Formula & Space group & Functional & Permittivity at 633 nm (ε1) \\
\hline
Ni2In2Sb & P21/m & ML-r²SCAN & -3.6 \\
Ru6Ti5Sb & Immm & ML-r²SCAN & 23.9 \\
GaIrZrNb & F-43m & ML-r²SCAN & 14.8 \\
F2Pt6Si3 & P-62m & ML-r²SCAN & 5.6 \\
In5Ir2Hf4 & P2/m & ML-r²SCAN & 0.7 \\
Ca2Au4ZnGe3 & P-4m2 & ML-r²SCAN & -3.4 \\
Pd3Co2Sr & Cmcm & ML-r²SCAN & -4.2 \\
B2Ir2P & R-3m & ML-r²SCAN & 4.3 \\
Co2ZrRbCuSe & Cmcm & ML-r²SCAN+rVV10 & 6.6 \\
SnCaBa & P-62m & ML-r²SCAN & 6.4 \\
Y8InTe3Au3CSe & R-3m & ML-r²SCAN+rVV10 & 4.8 \\
MgZnRh2 & Fm-3m & ML-r²SCAN & -3.3 \\